ML-HSE06 hybrid DFT predicts that a (01-12) slab of F6 Pd1 Zr1 (R-3) (from the bulk band edges) has an IP of 9.52 eV.
ML-HSE06 hybrid DFT predicts that the (100) surface of RuGa2 (Cmce) (from the bulk band edges) has an IP of 4.32 eV.
ML-HSE06 hybrid DFT gives a (110) slab of Ba1 O8 P2 Zr1 (C2/m) (from the bulk band edges) an IP of 8.75 eV.
ML-HSE06 hybrid DFT gives the (11-20) surface of Eu4OI6 (P63mc) (from the bulk band edges) an IP of 4.84 eV.
ML-HSE06 hybrid DFT predicts that a (111) slab of Ir1 Na6 O8 Zr1 (Cmmm) (from the bulk band edges) has an IP of 5.07 eV.
ML-HSE06 hybrid DFT predicts that the (010) surface of Sr3NiRhO6 (C2/c) (from the bulk band edges) has an IP of 3.51 eV.
ML-r2SCAN meta-GGA gives the (0001) surface of Ag3Co(CN)6 (P-31m) (from the bulk band edges) an IP of 6.90 eV.
ML-r2SCAN meta-GGA gives the (100) surface of KSr2BiO5 (Immm) (from the bulk band edges) an IP of 4.30 eV.
ML-HSE06 hybrid DFT predicts that a (110) slab of Ba1 Cu1 O3 Sb1 (Cmcm) (from the bulk band edges) has an IP of 4.06 eV.
ML-r2SCAN meta-GGA gives a (0001) slab of Ga1 In1 O3 (P-31m) (from the bulk band edges) an IP of 7.72 eV.
ML-r2SCAN meta-GGA predicts that a (111) slab of ZnSc2O4 spinel (from the bulk band edges) has an IP of 4.38 eV.
ML-HSE06 hybrid DFT predicts that a (11-1) slab of B2 Ca3 O10 Si2 (P21/c) (from the bulk band edges) has an IP of 7.20 eV.
ML-HSE06 hybrid DFT gives a (100) slab of bismuth telluride (C2/m) (from the bulk band edges) an IP of 5.17 eV.
ML-r2SCAN meta-GGA gives the (10-1) surface of C7H7N5S (C2/c) (from the bulk band edges) an IP of 5.68 eV.
ML-r2SCAN meta-GGA gives the (100) surface of SrY2O4 (Pnma) (from the bulk band edges) an IP of 3.98 eV.
ML-HSE06 hybrid DFT gives the (001) surface of Te4(P2Se6)3 (P21/c) (from the bulk band edges) an IP of 5.89 eV.
ML-HSE06 hybrid DFT gives a (001) slab of rubidium tetrafluoroborate (Pnma) (from the bulk band edges) an IP of 10.49 eV.
ML-r²SCAN+U gives the (101) surface of Sr3Al2O6 (P1) (from the bulk band edges) an IP of 4.87 eV.
ML-r2SCAN meta-GGA gives a (111) slab of Cr1 Fe1 Ga1 Ti1 (F-43m) (from the bulk band edges) an IP of 3.78 eV.
ML-HSE06 hybrid DFT gives a (10-1) slab of K4 Se14 Ti3 (C2/c) (from the bulk band edges) an IP of 4.94 eV.
ML-r²SCAN+U predicts that a (100) slab of Cr1 F4 Na1 (P21/c) (from the bulk band edges) has an IP of 6.06 eV.
ML-HSE06 hybrid DFT gives a (010) slab of cobalt oxyfluoride (P-1) (from the bulk band edges) an IP of 8.50 eV.
ML-HSE06 hybrid DFT gives the (001) surface of KOsBeH7 (P4122) (from the bulk band edges) an IP of 6.30 eV.
ML-HSE06 hybrid DFT predicts that a (20-1) slab of O8 P2 Pt1 Ra1 (C2/m) (from the bulk band edges) has an IP of 8.15 eV.